Estimated by a model fitted to DFT

1. Ni$_3$Si (100) with a CuAl$_2$ (110) overlayer: ML-estimated r2SCAN+rVV10 work of separation W$_{sep}$ 4.7 J/m2